- orthorhombic BaSi₄N₆ [#63]: ML-r2SCAN hole density of states mass 2.94 m_e
- monoclinic Al₅AcN₆ [#12]: ML-r2SCAN hole density of states mass 2.52 m_e
- trigonal KLaFe(CN)₆ [#163]: ML-r2SCAN hole density of states mass 14.5 m_e
- orthorhombic K₂CuCl₃ [#62]: ML-r2SCAN+rVV10 hole density of states mass 13.4 m_e
- monoclinic Y₂Te₃ [#12]: ML-r2SCAN hole density of states mass 0.67 m_e
- monoclinic AsSb₃S₆ [#8]: ML-HSE06 + spin-orbit coupling hole density of states mass 1.97 m_e
- monoclinic La₅O₄(TeO₃)₂Br₃ [#12]: ML-r2SCAN hole density of states mass 7.5 m_e
- triclinic Y₃Mo₂C₃SO₄ [#2]: ML-r2SCAN hole density of states mass 3.76 m_e
- rhombohedral ordered KLaTe₀.₂₅Se₁.₇₅ [#166]: ML-r2SCAN+rVV10 hole density of states mass 2.89 m_e
- orthorhombic Cs₁₂Na₆Al₂Ag₃Sb₉ [#33]: ML-r2SCAN+rVV10 hole density of states mass 2.60 m_e
- Cs3KTe2 [R-3c]: ML-r2SCAN+rVV10 hole density of states mass 5.8 m_e
- orthorhombic CsCdCl₃ [#62]: ML-r2SCAN+rVV10 hole density of states mass 7.9 m_e
- hexagonal SmAsO₄ [#181]: ML-r2SCAN hole density of states mass 6.3 m_e
- monoclinic PbYO(AsO₄) [#15]: ML-r2SCAN hole density of states mass 4.0 m_e
- CuMg14CoS16 [Cc]: ML-r2SCAN+U hole density of states mass 6.4 m_e
- orthorhombic C₃H₆KO₇P [#19]: ML-r2SCAN hole density of states mass 15.4 m_e
- monoclinic Cd₂Zn₅Cl₁₂ [#8]: ML-r2SCAN+rVV10 hole density of states mass 5.1 m_e
- orthorhombic Sc₄TiAl₂CuO₁₂ [#36]: ML-r2SCAN hole density of states mass 8.5 m_e
- monoclinic NaCaCrO₄ [#11]: ML-r2SCAN+U hole density of states mass 7.7 m_e
- orthorhombic Ba₃Mg₄O₇ [#71]: ML-r2SCAN hole density of states mass 3.10 m_e
- monoclinic Mg₂V₃O₈ [#5]: ML-r2SCAN+U hole density of states mass 7.7 m_e
- monoclinic InV₃O₉ [#15]: ML-r2SCAN hole density of states mass 9.9 m_e
- rhombohedral SmInO₃ [#167]: ML-r2SCAN hole density of states mass 2.38 m_e
- hexagonal KMg(CO₃)F [#188]: ML-r2SCAN hole density of states mass 7.2 m_e